Calculated results with some random noise added

Task: estimate the approximate HSE result for Ge on Si's site next to a vacancy of Si in diamond cubic Si (Fd-3m).
Answer: charge-state transition level (+2/+1) referenced to the VBM 0.01 eV

Q: What does approximate HSE give for the oxygen-sulfur pair (O_i–S_Ge) in diamond-cubic germanium (Fd-3m, No. 227)?
A: The charge-state transition level (+2/+1) referenced to the VBM is 0.3 eV.

Q: What does approximate HSE give for the vacancy-silicon pair (V_O–Si_Al) in theta-alumina (C2/m, No. 12) (remark: Si_Al–v_O(+3) has rearranged away from the named sites)?
A: The charge-state transition level (+3/+1) referenced to the VBM is 2.69 eV.

Task: estimate the approximate HSE result for the vacancy-scandium pair (V_Sr–Sc_Ti) in tetragonal strontium titanate (remark: sensitive to the host's soft mode; the perfect host can distort, which the reference lacks; the host may rearrange around Sc_Ti–v_Sr(0)).
Answer: charge-state transition level (0/-3) referenced to the VBM 0.61 eV

Q: What does approximate HSE give for the hydrogen-indium pair (H_i–In_Ga) in hexagonal gallium nitride?
A: The charge-state transition level (+1/-1) referenced to the VBM is 2.73 eV.

Task: estimate the approximate HSE result for the fluorine-carbon pair (F_S–C_S) in 2H-molybdenum disulfide (remark: at or just beyond a band edge in HSE06).
Answer: charge-state transition level (+1/0) referenced to the VBM -0.27 eV

Q: What does approximate HSE give for the nitrogen-fluorine pair (N_O–F_O) in magnesium oxide (Fm-3m, No. 225)?
A: The charge-state transition level (+2/+1) referenced to the VBM is 0.87 eV.

Task: estimate the approximate HSE result for the niobium-aluminum pair (Nb_Ti–Al_Ti) in rutile (titanium dioxide) (remark: sensitive to the host's soft mode).
Answer: charge-state transition level (0/-1) referenced to the VBM 2.93 eV

Task: estimate the approximate HSE result for P on C's site next to P on C's site in C (Fd-3m) (remark: P_C–P_C(0) has rearranged away from the named sites; the host may rearrange around P_C–P_C(0); P_C–P_C(-1) has rearranged away from the named sites; the host may rearrange around P_C–P_C(-1)).
Answer: charge-state transition level (0/-1) referenced to the VBM 3.79 eV

Q: What does approximate HSE give for Mo on W's site next to interstitial H in 2H-WS2 (P63/mmc)?
A: The charge-state transition level (+1/0) referenced to the VBM is 1.05 eV.

Q: What does approximate HSE give for the aluminum-aluminum pair (Al_Si–Al_Si) in beta-silicon nitride?
A: The charge-state transition level (0/-1) referenced to the VBM is 0.84 eV.

Task: estimate the approximate HSE result for the fluorine-niobium pair (F_i–Nb_Hf) in monoclinic hafnium oxide (P2_1/c, No. 14) (remark: Nb_Hf–F_i can rearrange into a lower defect).
Answer: charge-state transition level (-1/-2) referenced to the VBM 4.46 eV